Machine-learning estimates for known or invented materials (not first-principles results).

[ML-r²SCAN] YbNi2Sn in Fm-3m: R(550 nm) = 53.0 %
[ML-r²SCAN] tetragonal K₅Ti₄In₇GeRu in No. 124: R(550 nm) = 47.2 %
[ML-r²SCAN] orthorhombic YPd₂Ga in No. 62: R(550 nm) = 53.6 %
[ML-r²SCAN] orthorhombic NbAl₂B₄ in No. 71: R(550 nm) = 44.6 %